{"formula": "AlBi₂NaRb₂", "sg": "Ibam", "xc": "ML-r2SCAN+SOC", "r2SCAN band gap with spin-orbit coupling [eV]": 0.53}
{"formula": "Sc₅Se₈Tl", "sg": "C2/m", "xc": "ML-r2SCAN+SOC", "r2SCAN band gap with spin-orbit coupling [eV]": 1.26}
{"formula": "NPTe", "sg": "P3m1", "xc": "ML-r2SCAN+SOC", "r2SCAN band gap with spin-orbit coupling [eV]": 0.57}
{"formula": "Ge₁₂H₁₆N₁₂O₁₆Rb₂Sr", "sg": "C2/m", "xc": "ML-r2SCAN+SOC", "r2SCAN band gap with spin-orbit coupling [eV]": 3.70}
{"formula": "AgNaPRbSe₄", "sg": "I4̄", "xc": "ML-r2SCAN+SOC", "r2SCAN band gap with spin-orbit coupling [eV]": 1.33}
{"formula": "C₆H₈MnN₄O₃", "sg": "P1̄", "xc": "ML-r2SCAN+SOC", "r2SCAN band gap with spin-orbit coupling [eV]": 1.58}
{"formula": "CuRbS", "sg": "Cmcm", "xc": "ML-r2SCAN+SOC", "r2SCAN band gap with spin-orbit coupling [eV]": 1.79}
{"formula": "AlSSi", "sg": "R3̄m", "xc": "ML-r2SCAN+SOC", "r2SCAN band gap with spin-orbit coupling [eV]": 1.17}
{"formula": "FePoZr", "sg": "F4̄3m", "xc": "ML-r2SCAN+SOC", "r2SCAN band gap with spin-orbit coupling [eV]": 1.08}
{"formula": "LaHfH7", "sg": "P21", "xc": "ML-r2SCAN+SOC", "r2SCAN band gap with spin-orbit coupling [eV]": 1.10}
{"formula": "As₂GeO₇", "sg": "P2₁", "xc": "ML-r2SCAN+SOC", "r2SCAN band gap with spin-orbit coupling [eV]": 3.51}
{"formula": "Ag₁₄Ge₅S₁₉Sr₂", "sg": "Cc", "xc": "ML-r2SCAN+SOC", "r2SCAN band gap with spin-orbit coupling [eV]": 1.18}
{"formula": "sodium zirconium oxide", "sg": "C2/m", "xc": "ML-r2SCAN+SOC", "r2SCAN band gap with spin-orbit coupling [eV]": 5.07}
{"formula": "AgZnPS4", "sg": "Pna21", "xc": "ML-r2SCAN+SOC", "r2SCAN band gap with spin-orbit coupling [eV]": 2.69}
{"formula": "RaSb2O4", "sg": "C2/m", "xc": "ML-r2SCAN+SOC", "r2SCAN band gap with spin-orbit coupling [eV]": 3.29}
{"formula": "As₄Ba₃", "sg": "Fdd2", "xc": "ML-r2SCAN+SOC", "r2SCAN band gap with spin-orbit coupling [eV]": 0.69}